Estimates, from a fitted model

For each compound: ML-estimated forbidden gap [eV]; ML-estimated modulus of compression [GPa]; ML-estimated atomic volume Ω [Å³]; ML-estimated total thermal conductivity [W/(m K)]
SnSbIO2 2.1 39.0 23 1.11
Na2Cd(SeO3)2 (R-3m) 4.7 47.0 14.3 1.56
BiNiVO5 2.0 73 12.9 2.21
FeZnInO4 2.2 174 11.6 8.1
Cs2LiYBr6 5.9 16.9 34 0.51
Gd3MoCl3O6 3.1 96 15.4 1.51
Ge0.15Pb0.85Se 0.26 48.1 28 0.89
Al2FeTe4 1.4 30.7 29 2.22
FeNiO2 2.5 162 10.0 10.8
CoSbIO6 2.9 72 13.3 3.10
SnNF 2.6 120 13.3 12.8
RbAg2BiS3 1.5 27.6 25 0.292
MnS2O6 5.1 32.3 13.8 2.98
C8H5EuS5 2.1 14.8 15.3 2.51
Zn0.81Fe2Co0.19O4 (Fd-3m) 1.9 179 10.6 6.9
In8Ag2GeTe6S9 1.4 33.2 28 0.78